Rough figures, taken from calculations and perturbed at random.

In this work, the valence-band edge of GeS above that of SrZrN2 for GeS (001) (Pnma) on a SrZrN2 (10-14) (R-3m) substrate at the approximate r2SCAN+rVV10 with HSE06 band edges level is about 0.1 eV.
Turning to Cl on S's site next to Cl on S's site in 2H-MoS2 (P63/mmc), the approximate r2SCAN meta-GGA Eb (positive means attraction) for (Cl_S-Cl_S)[+] from Cl_S[0] + Cl_S[+] amounts to about 0.23 eV.
This section concerns the NbRu (111) (P4/mmm)/YGa2 (10-11) (P6/mmm) interface, whose interfacial work of separation in approximate r2SCAN+rVV10 is 3.4 J m-2.
In approximate HSE06 with spin–orbit coupling, the conduction-band edge of GaN above that of In0.125Ga0.875N associated with In0.125Ga0.875N/GaN on GaN(0001) is 0.26 eV.
